Properties predicted by machine learning for known or invented materials (not simulated directly)

Within ML-HSE06 + SOC, a Ga0.1875In0.8125As/Al0.625Ga0.375As0.5625Sb0.4375 heterostructure on GaAs0.5Sb0.5(001) (remark: this method failed a lab check) is found to have an electron barrier from the first layer into the second of 1.13 eV.
Within ML-HSE06 + SOC, a Ge0.28125Si0.71875/Sn0.09375Ge0.90625 heterostructure on Ge0.9Sn0.1(001) (remark: this method failed a lab check) is found to have an electron barrier from the first layer into the second of 0.44 eV.
Within ML-HSE06 + SOC, a Ge0.53125Si0.46875/AlP0.375As0.625 heterostructure on Al0.6875Ga0.3125As(001) (remark: this method failed a lab check) is found to have an electron barrier from the first layer into the second of 0.03 eV.
Within ML-HSE06 + SOC, In0.1875Ga0.8125As0.75P0.25/GaAs0.5P0.25Sb0.25 on GaAs(001) (remark: this method failed a lab check) is found to have an electron barrier from the first layer into the second of 0.22 eV.
a Ge0.4375Si0.5625/Si0.3125Ge0.65625Sn0.03125 heterostructure on Ge(110) was studied in ML-HSE06 + SOC (remark: this method failed a lab check), where its electron barrier from the first layer into the second equals 0.16 eV.
Within ML-HSE06 + SOC, a Ga0.625In0.375As/Ge0.40625Si0.59375 heterostructure on Ge(001) (remark: this method failed a lab check) is found to have an electron barrier from the first layer into the second of -0.04 eV.
Within ML-HSE06 + SOC, a Ga0.3125In0.6875As/In0.1875Al0.3125Ga0.5As heterostructure on In0.82Al0.18As(001) (remark: this method failed a lab check) is found to have an electron barrier from the first layer into the second of 0.50 eV.
Within ML-HSE06 + SOC, Si0.46875Ge0.53125/GaAs0.625P0.375 on GaAs(001) (remark: this method failed a lab check) is found to have an electron barrier from the first layer into the second of 0.39 eV.
an In0.125Ga0.875As0.6875P0.3125/Al0.6875In0.3125P heterostructure on Al0.3125Ga0.6875P(001) was studied in ML-HSE06 + SOC (remark: this method failed a lab check), where its electron barrier from the first layer into the second equals -0.36 eV.
Within ML-HSE06 + SOC, an Al0.25Ga0.75As0.5P0.5/GaSb0.25As0.75 heterostructure on GaAs(001) (remark: this method failed a lab check) is found to have an electron barrier from the first layer into the second of -0.20 eV.
Within ML-HSE06 + SOC, GaAs0.75Sb0.25/AlAs on InP(001) (remark: this method failed a lab check) is found to have an electron barrier from the first layer into the second of 0.31 eV.
an InSb/Ga0.5Al0.5Sb heterostructure on GaSb(110) was studied in ML-HSE06 + SOC (remark: this method failed a lab check), where its electron barrier from the first layer into the second equals 0.53 eV.
Within ML-HSE06 + SOC, a Cd0.6875Zn0.3125Se/In0.5Al0.125Ga0.375As0.125Sb0.875 heterostructure on InP(001) (remark: this method failed a lab check) is found to have an electron barrier from the first layer into the second of 0.52 eV.
Cd0.6875Mg0.3125Te/Cd0.8125Mg0.1875Te on CdTe(001) was studied in ML-HSE06 + SOC (remark: this method failed a lab check), where its electron barrier from the first layer into the second equals -0.12 eV.
Within ML-HSE06 + SOC, an Al0.75Ga0.25As0.1875P0.8125/Al0.1875Ga0.8125P0.875Sb0.125 heterostructure on GaP(001) (remark: this method failed a lab check) is found to have an electron barrier from the first layer into the second of 0.26 eV.
Within ML-HSE06 + SOC, a Mg0.25Cd0.75Te/InSb heterostructure on CdTe(001) (remark: this method failed a lab check) is found to have an electron barrier from the first layer into the second of -0.66 eV.